Estimated by a model fitted to DFT

ScPd3 (111) [Pm-3m]/Nb2AlC (0001) [P63/mmc] stack | ML-r2SCAN+rVV10 | work of separation per unit area 4.4 J/m^2
Ru (10-10) [P63/mmc]/Tm2O2S (0001) [P-3m1] stack | ML-r2SCAN+rVV10 (remark: this method failed a lab check: work of separation) | work of separation per unit area 1.9 J/m^2
Tc (10-11) [P63/mmc]/MoO2 (010) [P21/c] stack | ML-r2SCAN+rVV10 | work of separation per unit area 3.2 J/m^2
Hf5Te4 (110) [I4/m]/YAg (110) [Pm-3m] stack | ML-r2SCAN+rVV10 | work of separation per unit area 1.5 J/m^2
InAs (110) [F-43m]/CsAuCl3 (112) [I4/mmm] stack | ML-r2SCAN+rVV10 | work of separation per unit area 0.6 J/m^2
Cr2AlC (0001) [P63/mmc]/TaC (100) [Fm-3m] stack | ML-r2SCAN+rVV10 | work of separation per unit area 3.9 J/m^2
YCuO2 (10-10) [P63/mmc]/TiS2 (0001) [P-3m1] stack | ML-r2SCAN+rVV10 | work of separation per unit area 0.6 J/m^2
Fm-3m Ag(111) on Fd-3m MgCu2(110) | ML-r2SCAN+rVV10 | work of separation per unit area 2.3 J/m^2
Im-3m Nb(110) on Fm-3m InTe(111) | ML-r2SCAN+rVV10 | work of separation per unit area 2.3 J/m^2
Rb2PbCl6 (110) [Fm-3m]/MgWO4 (110) [P2/c] stack | ML-r2SCAN+rVV10 | work of separation per unit area 0.4 J/m^2
C2/m CuAl(11-2) on Cmcm YBO3(100) | ML-r2SCAN+rVV10 (remark: this method failed a lab check: work of separation) | work of separation per unit area 1.6 J/m^2
NaI (100) [Fm-3m]/Bi2Te3 (0001) [R-3m] stack | ML-r2SCAN+rVV10 | work of separation per unit area 0.2 J/m^2
Ir (110) [Fm-3m]/W2B (101) [I4/mcm] stack | ML-r2SCAN+rVV10 | work of separation per unit area 7.3 J/m^2
Cmcm CaAg(010) on I41/amd GdVO4(110) | ML-r2SCAN+rVV10 (remark: this method failed a lab check: work of separation) | work of separation per unit area 1.4 J/m^2
R-3c Ti2O3(0001) on Fm-3m PbSe(111) | ML-r2SCAN+rVV10 (remark: this method failed a lab check: work of separation) | work of separation per unit area 1.4 J/m^2
Au(001) on SiC(10−10) (4H structure) | ML-r2SCAN+rVV10 (remark: this method failed its lab check) | interface separation energy 2.6 J/m^2
Cu (100) [Fm-3m]/Ni3B (001) [Pnma] stack | ML-r2SCAN+rVV10 | work of separation per unit area 4 J/m^2
YGe (010) [Cmcm]/RbNdSe2 (10-11) [R-3m] stack | ML-r2SCAN+rVV10 (remark: this method failed a lab check: work of separation) | work of separation per unit area 0.8 J/m^2
WS2 (0001) [P63/mmc]/BaSb2O6 (11-20) [P-31m] stack | ML-r2SCAN+rVV10 | work of separation per unit area 0.3 J/m^2
Cu(001) on PtSi(210) (MnP structure) | ML-r2SCAN+rVV10 (remark: this method has passed no lab check, and failed one on pairs that react) | interface separation energy 2.7 J/m^2
NaBr (110) [Fm-3m]/AgGaSe2 (101) [I-42d] stack | ML-r2SCAN+rVV10 | work of separation per unit area 0.3 J/m^2
R-3m Al4C3(0001) on P3m1 CuScS2(11-20) | ML-r2SCAN+rVV10 | work of separation per unit area 1 J/m^2
ScNi2 (111) [Fd-3m]/Mg (0001) [P63/mmc] stack | ML-r2SCAN+rVV10 | work of separation per unit area 2.7 J/m^2
Bi (0001) [R-3m]/NbAs (101) [I41md] stack | ML-r2SCAN+rVV10 | work of separation per unit area 0.9 J/m^2